Surrogate-model predictions for materials that may not exist (not calculations):

Rb3Ru2H12 in P-3m1 by ML-r²SCAN shifted to the HSE06 gap with spin–orbit coupling -> direct absorption onset at α = 10 μm⁻¹ 3.8 eV
Cu2InCrO4 in P-3m1, at 300 kelvin by ML-r²SCAN+U -> κ-weighted median phonon speed 3.2 km s⁻¹
Ca7Y14Al7W2S7N3 in C2 by ML-r2SCAN meta-GGA -> negative ratio of transverse to axial strain 0.22
Y4InC2S in P-6m2 by ML-r2SCAN meta-GGA -> unscreened Drude ħω_p 2.9 eV
VMgAl4 in P4/mmm by ML-r2SCAN meta-GGA -> C11 155 GPa
CaAl2As2O7 in R32 by ML-r2SCAN meta-GGA -> F_vib including zero-point energy at 298 K 49 meV/atom
Ho2ScCa4Si3 in P-4m2 by ML-r2SCAN meta-GGA -> interband ε2 at 1.25 eV 16
Ca4(CN2)N2 in Pnma by ML-r2SCAN meta-GGA -> electron DOS mass mde 0.6 m_e
RaCuScSeTe2 in Cmcm by ML-r2SCAN meta-GGA -> F_vib including zero-point energy at 100 K 13 meV/atom
PdInGa14 in Amm2 by ML-r2SCAN meta-GGA -> ρ0λ product 13 ×10⁻¹⁶ Ω m²
Zr2SeS2 in Fddd by ML-r²SCAN+rVV10 -> magnetic moment per atom 0.00 μB per atom
Y4Nb2Ge7Te12S10 in Cc by ML-HSE06 hybrid DFT -> predicted smallest valence-to-conduction band separation at the same k-point 1.1 eV